A machine-learned model estimated all of the following values to approximate the stated functional; they are not calculations or measurements. Some random noise has been added.

For a complex of the N-on-Si substitution and Br occupying one Si site at nearest-neighbour separation in silicon (remark: all defects neutral), the ML-predicted HSE06 defect-pair binding energy is about 3.0 eV.
Our ML-predicted HSE06 estimate of the pair binding strength (energy by which the neutral pair lies below its separate neutral constituents) for a complex of one Li atom in an interstitial position and an interstitial Cr atom at nearest-neighbour separation in SiGe, ordered as zinc blende (the real alloy is random) is 0.80 eV.
ML-predicted HSE06 puts the complex binding energy (sum of the two neutral formation energies minus that of the neutral pair) for a single Au interstitial and the Mg-on-Ge substitution on neighbouring sites in Ge (Fd-3m) at 2.3 eV.
Evaluating the dopant segregation energy (best interface site relative to the semiconductor interior, negative if the interface is preferred) for an interstitial Mn atom at the junction of Ga and Si(110) (remark: an idealized interface) with ML-predicted r2SCAN gives -1.8 eV.
In the ML-predicted HSE06 description of one Li atom in an interstitial position as a nearest neighbour of the Bi_O substitutional defect in SrTiO3 (I4/mcm), the binding energy (separated minus paired, all defects neutral) is 2.0 eV.
In this work, the binding energy (separated minus paired, all defects neutral) for the Ni_Ge substitutional defect as a nearest neighbour of the Nb-on-Ge substitution in SiGe (F-43m) at the ML-predicted HSE06 level is 1.69 eV.
Within ML-predicted HSE06, the association energy (energy released on pairing, with all species neutral) for a single Sc atom replacing La and an interstitial N atom side by side in rhombohedral LaAlO3 comes to 1.2 eV.
Method: ML-predicted r2SCAN+rVV10; property: relaxed separation energy per unit area; structure: TiN(001)/rock salt-type HfC(001) with 11.7 atoms/nm² of H between film and substrate (remark: this method has passed no lab check, and failed one on pairs that react); value: 0.9 J/m2.
Next is Re on the Si sublattice in the first coordination shell of a single Ge vacancy in SiGe, where ML-predicted HSE06 puts the neutral-state binding energy at about 2.30 eV.
If ML-predicted r2SCAN is used for a layer of Cu(111) on a substrate of Fe2P-type Pd2Si(10-11) with a sheet density of 5.9e14 N atoms per cm² sandwiched between them (remark: not checked against measurements), the resulting work of separation (relaxed separated slabs minus the joined interface, per unit area, with the impurity on its preferred side) is 2.2 J/m2.
The ML-predicted r2SCAN value of the interfacial segregation energy for interstitial Zr at the boundary between Si(001) and a film of amorphous Al2Ti2O7 (remark: an idealized interface; a learned potential made the glass) is -1.1 eV.
When Br at a site normally held by O paired with Te occupying one O site at nearest-neighbour distance in BeO (P63mc) is treated with ML-predicted HSE06, the neutral complex binding energy is -1.0 eV.
Q: What is the ML-predicted r2SCAN+rVV10 work of adhesion (energy per area to part the interface into relaxed surfaces, leaving the impurity where the energy is lower) for a layer of Bi(0001) on a substrate of YVO4(100) (zircon structure) with 3.7 C atoms per square nanometre sandwiched between them (remark: this method failed a lab check: a work of adhesion's change between two substrates)? A: 0.5 J/m2.
For the interfacial segregation energy for the Ir2Si (Co2Si type)/Si(111) heterointerface hosting the Nb interstitial (remark: an idealized interface), the ML-predicted r2SCAN value is -2.6 eV.
The ML-predicted r2SCAN+rVV10 prediction for the work of separation (relaxed separated slabs minus the joined interface, per unit area, with the impurity on its preferred side) of the RuAl(110)-on-Mg-ended cubic perovskite-type KMgF3(001) interface carrying S impurities at 7.4e14 cm⁻² (remark: this method failed a lab check: a work of adhesion's change between two substrates) is 0.3 J/m2.
